Task: estimate the ML-r2SCAN result for Cs2PdF6 (No. 225) (at 300 K).
Answer: lattice contribution to the thermal diffusivity 0.50 mm²/s

Task: estimate the ML-PBEsol result for Zr2AgCd (No. 123).
Answer: magnetization M 0.000 μB per atom

Task: estimate the ML-r2SCAN result for LaSi2AgPd4 (No. 166).
Answer: imaginary dielectric function ε_2 (interband only) at 2 eV 10.4

Task: estimate the ML-r²SCAN shifted to the HSE06 gap result for K7SrBi2B15O30 (No. 155).
Answer: ordinary refractive index at 589 nm 1.62